{"formula": "rhombohedral Zr7PS12", "sg": "No. 148", "case": "(10-14)-oriented surface", "xc": "ML-RPBE", "H adsorption energy (RPBE) [eV]": 0.11}